Estimates, from a fitted model

For each compound: ML-estimated melting point [kelvin]; ML-estimated heat conductivity [W/mK]; ML-estimated compression modulus [GPa]; ML-estimated formation enthalpy [eV/atom]; ML-estimated θ_D [K]
TlInCr2O6, 1772 3.3 192 -1.87 432
Sr3Ca3P7, 1540 2.2 52 -1.17 336
CoGe7 (I4/mmm), 731 17 88 -0.01 327
Sr(BrO₃)₂ (strontium bromate), 776 1.6 31.9 -0.82 257
MoNbN₃, 2070 19 310 -0.77 643
SmScS₃, 1750 1.5 82 -2.29 325
AgI₀.₉₅Cl₀.₀₅ (P6mm), 698 0.20 25.1 -0.32 100.0
SiMg, 1164 18 61 -0.10 515
PrNd, 1210 10 31.2 -0.07 153
Y7Pb2, 1747 4.3 49.0 -0.45 216
Nb₅Fe₃, 1853 12 208 -0.07 400
Er₃Sc₅O₁₂, 2467 5.0 176 -3.95 546
SiPdPt, 1475 15 203 -0.71 278
Cs₄ZnC₃Cl₁₈, 447 0.50 8.8 -1.21 135
Tl₃Rh, 835 6.2 58 -0.07 138
Gd₂Sn, 1898 3.5 55 -0.76 215
ZnMoSe4, 1073 2.6 26.7 -0.49 194
ZnGa3, 398 55 61 -0.05 291
Ca₃Sn₂Se₇, 1172 1.1 35.9 -1.31 207
EuCdSnS₄, 1256 1.3 43.5 -1.17 223
NdCd3AsP2, 1278 2.1 60 -0.62 254
ErCr₆O₈ (R3̄), 2029 3.3 154 -2.33 503
KMo2, 1249 22 53 0.37 207
LiGdI4 (I41/a), 845 0.64 18.5 -1.52 133
NbAsO, 1711 6.4 187 -1.55 422
AgSb(AsO₃)₂ (R3̄), 826 1.2 39.0 -1.22 252
SmSiPd₃, 1566 11 122 -0.92 254
Ge₃Au, 693 19 88 0.04 220
Li8Nd2ZrSc2O12, 1865 2.0 104 -3.08 558
AgGaCl₄ (silver tetrachlorogallate), 464 0.52 14.0 -1.16 143
Ca₁₇Sn₄, 1230 1.0 26.8 -0.42 246
Mn₂Si₃, 1512 8.0 159 -0.29 730